{"formula": "Fe4 Ga2 Sc5 Ti2 Tl4", "sg": "No. 155", "xc": "ML-r2SCAN meta-GGA", "imaginary part of the dielectric constant due to interband transitions at 3 eV": 15.2}
{"formula": "Nb1 Ni4 Ti1", "sg": "No. 12", "xc": "ML-r2SCAN meta-GGA", "imaginary part of the dielectric constant due to interband transitions at 3 eV": 30.3}
{"formula": "LaPdGe", "sg": "P63/mmc", "xc": "ML-r2SCAN+rVV10", "imaginary part of the dielectric constant due to interband transitions at 3 eV": 8.7}
{"formula": "Ti4AgPt", "sg": "Cmmm", "xc": "ML-r2SCAN meta-GGA", "imaginary part of the dielectric constant due to interband transitions at 3 eV": 12.8}
{"formula": "ordered Hf₀.₇₅Ti₀.₂₅Zn₃", "sg": "No. 123", "xc": "ML-r2SCAN meta-GGA", "imaginary part of the dielectric constant due to interband transitions at 3 eV": 11.2}
{"formula": "Co1 Mn1 Sc1 Si2 V6", "sg": "No. 65", "xc": "ML-r2SCAN meta-GGA", "imaginary part of the dielectric constant due to interband transitions at 3 eV": 19.7}
{"formula": "Ru1 Sc3 Zn2", "sg": "No. 65", "xc": "ML-r2SCAN meta-GGA", "imaginary part of the dielectric constant due to interband transitions at 3 eV": 14.0}
{"formula": "Ag1 Ba1 P1 Ru1", "sg": "No. 129", "xc": "ML-r2SCAN meta-GGA", "imaginary part of the dielectric constant due to interband transitions at 3 eV": 7.9}
{"formula": "Co6 Ga1 Hf2 Zr3", "sg": "No. 17", "xc": "ML-r2SCAN meta-GGA", "imaginary part of the dielectric constant due to interband transitions at 3 eV": 20.8}
{"formula": "Ag8 Ca4 Ge3 In2 Si3", "sg": "No. 187", "xc": "ML-r2SCAN meta-GGA", "imaginary part of the dielectric constant due to interband transitions at 3 eV": 13.1}
{"formula": "Zr3Sc4B3Pd4C", "sg": "R-3m", "xc": "ML-r2SCAN meta-GGA", "imaginary part of the dielectric constant due to interband transitions at 3 eV": 12.1}
{"formula": "Cu2 Tb2 Zr1", "sg": "No. 127", "xc": "ML-r2SCAN meta-GGA", "imaginary part of the dielectric constant due to interband transitions at 3 eV": 9.9}
{"formula": "Ag1 Cu6 Sc2", "sg": "No. 194", "xc": "ML-r2SCAN meta-GGA", "imaginary part of the dielectric constant due to interband transitions at 3 eV": 10.7}
{"formula": "YbZn2Ge3", "sg": "Cmc21", "xc": "ML-r2SCAN meta-GGA", "imaginary part of the dielectric constant due to interband transitions at 3 eV": 22.6}
{"formula": "Ru1 Sr2", "sg": "No. 62", "xc": "ML-r2SCAN meta-GGA", "imaginary part of the dielectric constant due to interband transitions at 3 eV": 9.3}
{"formula": "Al2 Pt2 Y1 Zn1", "sg": "No. 164", "xc": "ML-r2SCAN meta-GGA", "imaginary part of the dielectric constant due to interband transitions at 3 eV": 9.0}
{"formula": "Ca3In9Cu2Pt20", "sg": "R-3m", "xc": "ML-r2SCAN meta-GGA", "imaginary part of the dielectric constant due to interband transitions at 3 eV": 10.5}
{"formula": "La8 Ni1 Tl2", "sg": "No. 12", "xc": "ML-r2SCAN meta-GGA", "imaginary part of the dielectric constant due to interband transitions at 3 eV": 11.5}
{"formula": "Sr4ZnSn4Pd2", "sg": "Pmm2", "xc": "ML-r2SCAN meta-GGA", "imaginary part of the dielectric constant due to interband transitions at 3 eV": 10.1}
{"formula": "Ca12 Ta1 Y6", "sg": "No. 204", "xc": "ML-r2SCAN meta-GGA", "imaginary part of the dielectric constant due to interband transitions at 3 eV": 3.94}
{"formula": "Ni2 Pt1 Sc5", "sg": "No. 140", "xc": "ML-r2SCAN meta-GGA", "imaginary part of the dielectric constant due to interband transitions at 3 eV": 12.2}
{"formula": "Cr5 Hg1 V4", "sg": "No. 123", "xc": "ML-r2SCAN meta-GGA", "imaginary part of the dielectric constant due to interband transitions at 3 eV": 27.4}
{"formula": "Au1 Ni2 Ti1", "sg": "No. 51", "xc": "ML-r2SCAN meta-GGA", "imaginary part of the dielectric constant due to interband transitions at 3 eV": 21.3}
{"formula": "Fe4NiRhGa2", "sg": "P-4m2", "xc": "ML-r2SCAN meta-GGA", "imaginary part of the dielectric constant due to interband transitions at 3 eV": 12.9}
{"formula": "Al11 Tm3", "sg": "No. 71", "xc": "ML-r2SCAN meta-GGA", "imaginary part of the dielectric constant due to interband transitions at 3 eV": 20.3}
{"formula": "Ni1 Sc1 Si2 Ti1", "sg": "No. 12", "xc": "ML-r2SCAN meta-GGA", "imaginary part of the dielectric constant due to interband transitions at 3 eV": 13.2}
{"formula": "La2 P1 Rh4 Si3", "sg": "No. 115", "xc": "ML-r2SCAN meta-GGA", "imaginary part of the dielectric constant due to interband transitions at 3 eV": 11.5}
{"formula": "Sc7 Sn2", "sg": "No. 162", "xc": "ML-r2SCAN meta-GGA", "imaginary part of the dielectric constant due to interband transitions at 3 eV": 11.2}
{"formula": "Sr2InGa7", "sg": "P-4m2", "xc": "ML-r2SCAN meta-GGA", "imaginary part of the dielectric constant due to interband transitions at 3 eV": 20.3}
{"formula": "Co5 Ni6 P1 Pb1 Rh1", "sg": "No. 195", "xc": "ML-r2SCAN meta-GGA", "imaginary part of the dielectric constant due to interband transitions at 3 eV": 13.8}
{"formula": "Au1 Cu5", "sg": "No. 12", "xc": "ML-r2SCAN meta-GGA", "imaginary part of the dielectric constant due to interband transitions at 3 eV": 6.76}
{"formula": "Ba1 Hg2 In1 Ir1 Zn2", "sg": "No. 44", "xc": "ML-r2SCAN meta-GGA", "imaginary part of the dielectric constant due to interband transitions at 3 eV": 11.6}